# Neural-network predictions for possibly hypothetical materials

Ba6Mg23Be (Fm-3m)
functional: ML-r²SCAN, quasi-harmonic to first order
average linear CTE at room temperature (r2SCAN): 19.7 ×10⁻⁶ K⁻¹